# Learned estimates of DFT results for known or invented materials

ML-r²SCAN run on CaPbV2O8 (calcium lead vanadium oxide) (I-4m2, #119), at 300 K finished: median speed (heat carriers) = 2.72 km/s
ML-r²SCAN run on NiCd7O8 (nickel cadmium oxide) (P3m1, #156), at 300 K finished: median speed (heat carriers) = 1.80 km/s